A machine-learned model estimated all of the following values to approximate the stated functional; they are not calculations or measurements. Some random noise has been added.

Modelling the first-neighbour pair formed by F at an interstitial site and one Ti atom in an interstitial position in SnO2 with estimated HSE06, one finds that the pair dissociation energy (energy needed to split the neutral pair into isolated neutral defects) is 4.17 eV.
Method: estimated HSE06; property: complex binding energy (sum of the two neutral formation energies minus that of the neutral pair); structure: an interstitial Co atom next to the As_Ti substitutional defect in rutile TiO2; value: about 0.40 eV.
At the estimated HSE06 level, the pair binding strength (energy by which the neutral pair lies below its separate neutral constituents) for Cl substituting for As directly beside a vacancy on the In sublattice in In0.5Ga0.5As, with In and Ga in alternate (001) planes (the real alloy is mostly random) is 1.95 eV.
Turning to interstitial Cu at the boundary between Si(001) and a film of Ga (remark: an idealized interface), the estimated r2SCAN segregation energy amounts to -1.15 eV.
With the estimated r2SCAN functional, the interfacial work of separation for a film of Sn(100) on ZrN(001) (rock salt structure) with H at a dose of 1.4e15 cm^-2 at the interface (remark: not checked against measurements) works out to 0.53 J/m2.
The short answer is that the estimated r2SCAN+rVV10 relaxed film-substrate work of separation for Ta(110)/HfO2(001) (tetragonal zirconia structure) with 10.5 atoms/nm² of F between film and substrate (remark: this method failed a lab check: a work of adhesion's change between two substrates) is about 1.03 J/m².
Entry for a vacancy with one Si and one Zn on neighbouring lattice sites in Ge: estimated HSE06 cluster binding energy (isolated neutral vacancy and dopants minus the neutral cluster) = 0.59 eV.
Estimated r2SCAN predicts the relaxed work of separation (impurity left on the energetically preferred surface) for an interface holding an amount of F equivalent to 2/3 ML between CoAl(110) and rutile-type TiO2(101) (remark: not checked against measurements) to be 0.6 J/m².
If you need the neutral-pair binding energy (positive when the pair is more stable than its separate neutral parts) for a pair of adjacent defects in HfZrO4 comprising the Sb_Zr substitutional defect and an empty O lattice site, estimated HSE06 gives 1.6 eV.
